* EuCo₂As₂ [I4/mmm, no. 139]: ML-DFT (r2SCAN) predicted band gap 0.00 eV
* YTaON₂ [Pna2₁, no. 33]: ML-rev-vdW-DF2 predicted band gap 1.72 eV
* Hf₄Mo₆SeN₉ [C2/m, no. 12]: ML-DFT (r2SCAN) predicted band gap 0.00 eV
* Ba24CuMo7O48 [P1]: ML-DFT (r2SCAN) predicted band gap 0.50 eV
* Ag2CdSiSe4 [Cc]: ML-r2SCAN+rVV10 predicted band gap 0.96 eV
* BaGaNbO₅ [C2/c, no. 15]: ML-DFT (r2SCAN) predicted band gap 3.42 eV
* CsTlGa₂S₄ [C2/c, no. 15]: ML-DFT (r2SCAN) predicted band gap 2.91 eV
* In2AlPd3As4 [P-4m2]: ML-DFT (r2SCAN) predicted band gap 0.00 eV